Estimates from a network trained on simulations for materials that may not exist (not simulated directly)

Ge<sub>2</sub>PdRh (space group C2/m) / ML-r2SCAN / cohesive energy 4.78 eV/atom
AsPb<sub>2</sub> (space group P-6m2) / ML-r²SCAN+rVV10 / cohesive energy 2.95 eV/atom
CuF<sub>6</sub>N<sub>4</sub>O<sub>6</sub> (space group Pmmn) / ML-r²SCAN+rVV10 / cohesive energy 3.32 eV/atom
Ag<sub>2</sub>Ca<sub>3</sub>Pd (space group Cmmm) / ML-r2SCAN / cohesive energy 3.07 eV/atom
C<sub>8</sub>Si<sub>2</sub>Ti<sub>4</sub>Zn (space group R3m) / ML-r2SCAN / cohesive energy 6.29 eV/atom
Cu<sub>6</sub>SbSc<sub>6</sub>Y<sub>8</sub> (space group I-4m2) / ML-r2SCAN / cohesive energy 4.20 eV/atom
CuSe<sub>2</sub>Ta (space group Pnnm) / ML-r²SCAN+rVV10 / cohesive energy 5.15 eV/atom
FrCs7NpPa7Cl48 (space group Pm) / ML-r²SCAN+rVV10 / cohesive energy 4.05 eV/atom
Ca<sub>6</sub>HfSn (space group P4/mmm) / ML-r2SCAN / cohesive energy 2.84 eV/atom
As<sub>2</sub>BGeHf<sub>2</sub> (space group P-4m2) / ML-r2SCAN / cohesive energy 5.48 eV/atom
CoCu<sub>3</sub>Se<sub>16</sub>Y<sub>8</sub> (space group Imm2) / ML-r2SCAN / cohesive energy 4.82 eV/atom
SrAs2O6 (space group P42/mnm) / ML-r²SCAN+rVV10 / cohesive energy 4.55 eV/atom
ferroelectric AsH<sub>2</sub>O<sub>4</sub>Rb / ML-r2SCAN / cohesive energy 3.92 eV/atom
AsF<sub>7</sub>Zn (space group Imma) / ML-r2SCAN / cohesive energy 3.56 eV/atom
Sc5InAu6 (space group Immm) / ML-r²SCAN+rVV10 / cohesive energy 4.67 eV/atom
Cu<sub>2</sub>La<sub>5</sub>Zn<sub>5</sub> (space group C2/m) / ML-r2SCAN / cohesive energy 3.13 eV/atom
Ba<sub>3</sub>In<sub>2</sub>Si<sub>4</sub>Zn<sub>2</sub> (space group P-3m1) / ML-r2SCAN / cohesive energy 3.39 eV/atom
CsF<sub>6</sub>NaSi (space group P312) / ML-r2SCAN / cohesive energy 4.68 eV/atom
As<sub>2</sub>PdSi<sub>3</sub> (space group C2/m) / ML-r2SCAN / cohesive energy 4.13 eV/atom
C<sub>10</sub>H<sub>8</sub>NaClN<sub>2</sub> (space group C2/c) / ML-r²SCAN+rVV10 / cohesive energy 5.03 eV/atom
Cl<sub>4</sub>LiMo (space group C2/m) / ML-r²SCAN+rVV10 / cohesive energy 3.68 eV/atom
Y2Mg2Bi3PO12 (space group Pmn21) / ML-r2SCAN / cohesive energy 5.26 eV/atom
Li<sub>3</sub>H<sub>13</sub>WC<sub>8</sub>S<sub>4</sub>O<sub>5</sub> (space group Pmn2<sub>1</sub>) / ML-r²SCAN+rVV10 / cohesive energy 4.49 eV/atom
Co<sub>3</sub>Dy<sub>2</sub>P<sub>3</sub> (space group Pnma) / ML-r²SCAN+rVV10 / cohesive energy 5.43 eV/atom